Estimated by a model fitted to DFT

## 4H-SiC (P63mc), S substituting for Si and the As-on-Si substitution on neighbouring sites
surrogate HSE06 results
binding energy (positive if they attract) (As_Si(+1) + S_Si(0) + e⁻ → As_Si–S_Si(0)): 0.48 eV

## beta-N4Si3, vanadium at an interstitial site neighboring silicon-site boron
surrogate DFT-HSE06 results
binding energy of the complex for B_Si^{-1} + vanadium_i^{+2} -> (B_Si–vanadium_i)^{+1} (> 0 is attractive): 2.3 eV

## C (Fd-3m), nearest-neighbour pair of the Si-on-C substitution and the Bi-on-C substitution
ML-predicted HSE06 results
binding energy (positive if they attract) (Bi_C(-1) + Si_C(0) → Bi_C–Si_C(-1)): -1.03 eV

## wurtzite GaN (P63mc), Zn at a site normally held by Ga paired with a single Ge atom replacing Ga at nearest-neighbour distance
estimated HSE06 results
complex binding energy for total charge 0: 0.52 eV

## zircon (ZrSiO4), Mg_Si substitutional defect and O at a site normally held by Zr on neighbouring sites
surrogate HSE06 results
complex binding energy, Mg_Si(+1) + O_Zr(+2) → Mg_Si–O_Zr(+3): 1.33 eV

## diamond cubic Si, B_Si-Na_Si complex
surrogate HSE06 results
charge-conserving binding energy for B_Si(-1) + Na_Si(+1) → B_Si–Na_Si(0): 0.97 eV

## orthorhombic Si2N2O, Mg atom occupying a Si site beside a C_Si substitution
ML-estimated HSE06 results
E_B (neutral): 1.28 eV

## HfZrO4 (Pc), Ag on Zr's site next to P on Zr's site, an ordered alloy
estimated HSE06 results
stabilization energy of the pair in Ag_Zr(-1) + P_Zr(+1) → Ag_Zr–P_Zr(0): 0.97 eV

## monoclinic ZrO2 (P21/c), complex of a carbon atom occupying a zirconium site and substitutional tantalum on the zirconium sublattice
ML-HSE06 results
energy gain upon C_Zr(+2) + Ta_Zr(+1) → C_Zr–Ta_Zr(+3): 0.11 eV

## 2H-MoS2, substitutional Lu on the Mo site directly beside O on the S sublattice
ML-HSE06 results
binding energy (positive if they attract) (Lu_Mo(-1) + O_S(0) → Lu_Mo–O_S(-1)): 0.63 eV

## zinc-blende SiGe (F-43m), single Sn atom replacing Ge next to the Ag-on-Ge substitution, an ordered alloy
ML-estimated HSE06 results
binding energy (positive if they attract) (Ag_Ge(-1) + Sn_Ge(0) → Ag_Ge–Sn_Ge(-1)): 0.13 eV

## hexagonal BN, 1NN complex of substitutional Nb on the B site with an extra F atom between lattice sites
estimated HSE06 results
binding energy (positive if they attract) (Fermi level at the conduction band's bottom): 0.84 eV